Estimates for ideal, clean interfaces

Crystal & Method & Remark & Result \\
\hline
Fm-3m NaCl(100) on R-3m CaCN2(01-12) & estimated r²SCAN+rVV10 & - & work of separation per unit area 0.3 J/m² \\
R-3c NdAlO3(01-12) on Pna21 CdP2(100) & estimated r²SCAN+rVV10 & - & work of separation per unit area 1.3 J/m² \\
rhombohedral RhF₃(01-12) deposited on cubic Na₂Se(111) & estimated r²SCAN+rVV10 & - & work of separation per unit area 1.1 J/m² \\
face-centered cubic Pd(111) deposited on anti-K2NiF4-type Ca₄Bi₂O(001) & estimated r²SCAN+rVV10 & this method failed a lab check: work of separation & work of separation per unit area 2.1 J/m² \\
P6222 NbSi2(0001) on Fm-3m LiI(110) & estimated r²SCAN+rVV10 & this method failed a lab check: work of separation & work of separation per unit area 0.7 J/m² \\
hexagonal C(0001) deposited on monoclinic As₂S₃(010) & estimated r²SCAN+rVV10 & this method failed a lab check: work of separation & work of separation per unit area 0.2 J/m² \\
Fm-3m Co2FeAl(110) on Fm-3m Rb2PbCl6(110) & estimated r²SCAN+rVV10 & this method failed a lab check: work of separation & work of separation per unit area 1.6 J/m² \\
Pnnm Zr2Se(100) on F-43m BeSe(110) & estimated r²SCAN+rVV10 & this method failed a lab check: work of separation & work of separation per unit area 1.1 J/m² \\
cubic TiC(100) deposited on orthorhombic CoGe₂(111) & estimated r²SCAN+rVV10 & - & work of separation per unit area 1.7 J/m² \\
orthorhombic Pd₃B(001) deposited on rhombohedral KLaO₂(10-14) & estimated r²SCAN+rVV10 & this method failed a lab check: work of separation & work of separation per unit area 0.8 J/m² \\
β-Co(100) deposited on rock-salt NbN(100) & estimated r²SCAN+rVV10 & - & work of separation per unit area 2.6 J/m² \\
Sc(0001) bonded to Ti-terminated Ti₂AlN(0001) & estimated r²SCAN+rVV10 & this method has passed no lab check, and failed one on pairs that react & interface separation energy 3.6 J/m² \\
hexagonal La(0001) deposited on orthorhombic FeP₂(010) & estimated r²SCAN+rVV10 & this method failed a lab check: work of separation & work of separation per unit area 2.9 J/m² \\
antifluorite Rh₂P(100) deposited on hexagonal SrPd₅(0001) & estimated r²SCAN+rVV10 & - & work of separation per unit area 3.5 J/m² \\
α-Tl(0001) deposited on trigonal MgCl₂(0001) & estimated r²SCAN+rVV10 & this method failed a lab check: work of separation & work of separation per unit area 0.2 J/m² \\
rhombohedral LiCoO₂(10-14) deposited on t-HfO₂(001) & estimated r²SCAN+rVV10 & - & work of separation per unit area 1.1 J/m² \\
cubic HoTe(100) deposited on chalcopyrite MgGeAs₂(001) & estimated r²SCAN+rVV10 & this method failed a lab check: work of separation & work of separation per unit area 1.1 J/m² \\
P42/mnm IrO2(100) on R-3m RbNdSe2(10-14) & estimated r²SCAN+rVV10 & this method failed a lab check: work of separation & work of separation per unit area 1.5 J/m² \\
Cr(110) bonded to RuSi(110) & estimated r²SCAN+rVV10 & this method has passed no lab check, and failed one on pairs that react & interface separation energy 4.5 J/m² \\
La(111) bonded to Pd₂Si(11−21) & estimated r²SCAN+rVV10 & this method has passed no lab check, and failed one on pairs that react & interface separation energy 2.9 J/m² \\
D03-ordered Fe₃Al(100) deposited on tetragonal Cu₂HgGeS₄(001) & estimated r²SCAN+rVV10 & this method failed a lab check: work of separation & work of separation per unit area 2.8 J/m² \\
Pm-3n V3Sb(110) on P4/mbm RbAlF4(001) & estimated r²SCAN+rVV10 & this method failed a lab check: work of separation & work of separation per unit area 0.1 J/m² \\
cubic Ir(111) deposited on tetragonal SrS₂(100) & estimated r²SCAN+rVV10 & this method failed a lab check: work of separation & work of separation per unit area 2.2 J/m² \\
monoclinic HfO₂(10-1) deposited on rhombohedral KErTe₂(10-11) & estimated r²SCAN+rVV10 & - & work of separation per unit area 0.9 J/m² \\
cubic Pd₁₆S₇(110) deposited on cubic CoSi(110) & estimated r²SCAN+rVV10 & - & work of separation per unit area 3.4 J/m² \\
Pnma Fe3C(010) on Pnnm OsP2(010) & estimated r²SCAN+rVV10 & this method failed a lab check: work of separation & work of separation per unit area 3.8 J/m² \\
P4/nmm InBi(102) on Pnma Ca2Ge(001) & estimated r²SCAN+rVV10 & this method failed a lab check: work of separation & work of separation per unit area 1.1 J/m² \\
Ce(111) on Al-ended V2AlC(0001) (211 MAX structure) & estimated r²SCAN+rVV10 & this method has passed no lab check, and failed one on pairs that react & interface separation energy 2.6 J/m² \\
Pm-3m BaNbO3(110) on Cmce P(010) & estimated r²SCAN+rVV10 & this method failed a lab check: work of separation & work of separation per unit area 0.6 J/m² \\
cubic YZn(111) deposited on trigonal GeO₂(10-10) & estimated r²SCAN+rVV10 & this method failed a lab check: work of separation & work of separation per unit area 3.7 J/m² \\
B2 YbIn(110) deposited on α-Co₂Si(100) & estimated r²SCAN+rVV10 & - & work of separation per unit area 3.1 J/m² \\
Fm-3m LaH2(111) on P63/mmc AuSn(10-10) & estimated r²SCAN+rVV10 & - & work of separation per unit area 1.5 J/m² \\